Estimates for ideal, clean interfaces

P4/nmm AgLaOS(001) on Pm-3m KMgF3(100)
functional: estimated r²SCAN+rVV10
W_sep: 0.7 J m⁻²

tetragonal BiOF(001)/tetragonal CaMoO4(001) interface
functional: estimated r²SCAN+rVV10
W_sep: 0.7 J m⁻²

P4/mmm FePt(101) on Cmcm CaTi2O4(021)
functional: estimated r²SCAN+rVV10
W_sep: 3.4 J m⁻²

hexagonal Pr(0001)/hexagonal Ta3AlC2(0001) interface
functional: estimated r²SCAN+rVV10
W_sep: 3.3 J m⁻²

P-3m1 ZrS2(0001) on P63/mmc Na3As(0001)
functional: estimated r²SCAN+rVV10
W_sep: 0.6 J m⁻²

cubic TmMg(100)/orthorhombic La2TiO5(001) interface
functional: estimated r²SCAN+rVV10
remark: this method failed a lab check: work of separation
W_sep: 2.4 J m⁻²

orthorhombic ScAlN2(110) [wurtzite (10-10)]/tetragonal AlInAs2(112) [zincblende (110)] interface
functional: estimated r²SCAN+rVV10
W_sep: 1.4 J m⁻²

orthorhombic ZrTe5(010)/A-type Nd2O3(0001) interface
functional: estimated r²SCAN+rVV10
remark: this method failed a lab check: work of separation
W_sep: 0.3 J m⁻²

tetragonal CoPt(001)/tetragonal Pb2ZrTiO6(110) [perovskite (100)] interface
functional: estimated r²SCAN+rVV10
remark: this method failed a lab check: work of separation
W_sep: 1.8 J m⁻²

spinel ZnCr2O4(100)/cubic CsBr(110) interface
functional: estimated r²SCAN+rVV10
W_sep: 0.6 J m⁻²

cubic PdCu3(100)/fcc Th(110) interface
functional: estimated r²SCAN+rVV10
W_sep: 3.2 J m⁻²

Pm-3m VRh3(100) on Pm-3m Rb3AuO(100)
functional: estimated r²SCAN+rVV10
remark: this method failed a lab check: work of separation
W_sep: 1.2 J m⁻²

rhombohedral Pd20Te7(11-20)/hexagonal Ti(0001) interface
functional: estimated r²SCAN+rVV10
W_sep: 4.1 J m⁻²

Im-3m K(110) on P63/mcm Ti5Si3(10-10)
functional: estimated r²SCAN+rVV10
W_sep: 1.1 J m⁻²

tetragonal Hf2Si(101)/orthorhombic Na2PtO2(011) interface
functional: estimated r²SCAN+rVV10
remark: this method failed a lab check: work of separation
W_sep: 1.5 J m⁻²

Fm-3m ZrB12(100) on Fm-3m Cs2SnCl6(100)
functional: estimated r²SCAN+rVV10
remark: this method failed a lab check: work of separation
W_sep: 0.4 J m⁻²

hexagonal Ru(0001)/δ-Ni2Si(100) interface
functional: estimated r²SCAN+rVV10
W_sep: 4.4 J m⁻²

Sr(111) on a Ta-terminated tungsten carbide-structured TaN(10−11) substrate
functional: estimated r²SCAN+rVV10
remark: this method has passed no lab check, and failed one on pairs that react
W_sep: 2 J m⁻²

cubic LaZn(111)/cubic HoTl(100) interface
functional: estimated r²SCAN+rVV10
W_sep: 2.3 J m⁻²

hexagonal V2AlC(0001)/foordite SnNb2O6(001) interface
functional: estimated r²SCAN+rVV10
remark: this method failed a lab check: work of separation
W_sep: 2.7 J m⁻²

Fm-3m Co2MnSi(111) on I41md NbP(001)
functional: estimated r²SCAN+rVV10
W_sep: 4.8 J m⁻²

cubic SrPd2(111)/cubic Li3Sb(111) interface
functional: estimated r²SCAN+rVV10
remark: this method failed a lab check: work of separation
W_sep: 1.4 J m⁻²

B2 ErMg(100)/monoclinic MgGeO3(110) interface
functional: estimated r²SCAN+rVV10
remark: this method failed a lab check: work of separation
W_sep: 2.2 J m⁻²

L12 VIr3(110)/pyrochlore La2Zr2O7(110) interface
functional: estimated r²SCAN+rVV10
remark: this method failed a lab check: work of separation
W_sep: 1.7 J m⁻²

cubic LaPb3(111)/orthorhombic Zr3AlN(001) interface
functional: estimated r²SCAN+rVV10
W_sep: 2.2 J m⁻²

fcc Al(111)/cubic SrTl(110) interface
functional: estimated r²SCAN+rVV10
W_sep: 1.4 J m⁻²

monoclinic CoGe(110)/rhombohedral HgIn(10-14) interface
functional: estimated r²SCAN+rVV10
W_sep: 2.2 J m⁻²

cubic YPt3(111)/rhombohedral CaPtF6(01-12) interface
functional: estimated r²SCAN+rVV10
remark: this method failed a lab check: work of separation
W_sep: 1.2 J m⁻²

cubic LaMg2(111)/fcc Rh(100) interface
functional: estimated r²SCAN+rVV10
W_sep: 4.2 J m⁻²

aragonite-type LaBO3(100)/rhombohedral AlF3(10-11) interface
functional: estimated r²SCAN+rVV10
W_sep: 1.8 J m⁻²

cubic RhSi(100)/tetragonal Hf3Ge2(100) interface
functional: estimated r²SCAN+rVV10
W_sep: 3.4 J m⁻²

Cmcm ScSi(010) on Pnma CuSbS2(001)
functional: estimated r²SCAN+rVV10
remark: this method failed a lab check: work of separation
W_sep: 1.8 J m⁻²